Values estimated by a neural network for known or invented materials (not calculations):

Calculations on Be2 H1 In1 O4 in No. 61 with ML-r²SCAN shifted to the HSE06 gap yield a refractive index at long wavelengths of 1.77.

With ML-r²SCAN+rVV10 shifted to the HSE06 gap, we obtain for C$_{16}$H$_{12}$Br$_{2}$Ga$_{4}$O in No. 43 a refractive index at long wavelengths of 1.87.

Calculations on Br6 Ca1 K2 Mn1 in No. 146 with ML-r²SCAN+U+rVV10 shifted to the HSE06 gap yield a refractive index at long wavelengths of 1.74.

With ML-r²SCAN+U shifted to the HSE06 gap, we obtain for Ba1 O6 Ti1 V2 in No. 7 a refractive index at long wavelengths of 2.25.

With ML-r²SCAN+U shifted to the HSE06 gap, we obtain for Fe3TiBi2(PO4)6 in P1 a refractive index at long wavelengths of 1.90.

With ML-r²SCAN shifted to the HSE06 gap, we obtain for Ba2 F13 Ir1 Li2 Rh1 in No. 19 a refractive index at long wavelengths of 1.62.

With ML-r²SCAN shifted to the HSE06 gap, we obtain for O3 Se1 in No. 63 a refractive index at long wavelengths of 1.95.

With ML-r²SCAN shifted to the HSE06 gap, we obtain for Ca1 O6 Ra3 Sr2 in No. 164 a refractive index at long wavelengths of 1.92.

Calculations on C$_{4}$H$_{5}$Bi$_{5}$O$_{4}$ in No. 7 with ML-r²SCAN+rVV10 shifted to the HSE06 gap yield a refractive index at long wavelengths of 2.67.

With ML-r²SCAN shifted to the HSE06 gap, we obtain for Li2 O2 Sn1 in No. 31 a refractive index at long wavelengths of 2.14.

Calculations on Bi2 Ga1 O7 Ta1 in No. 74 with ML-r²SCAN shifted to the HSE06 gap yield a refractive index at long wavelengths of 2.39.

With ML-r²SCAN shifted to the HSE06 gap, we obtain for Cs1 F6 Fr2 Ir1 in No. 7 a refractive index at long wavelengths of 1.585.

With ML-r²SCAN+rVV10 shifted to the HSE06 gap, we obtain for S3 Sn2 Tl2 in No. 15 a refractive index at long wavelengths of 3.25.

Calculations on BaNb2O6 in P-31m with ML-r²SCAN shifted to the HSE06 gap yield a refractive index at long wavelengths of 2.01.

Calculations on Fe1 O6 Rh1 W1 in No. 102 with ML-r²SCAN+U shifted to the HSE06 gap yield a refractive index at long wavelengths of 2.68.

Calculations on Fe1 Mg3 O4 in No. 167 with ML-r²SCAN+U shifted to the HSE06 gap yield a refractive index at long wavelengths of 1.83.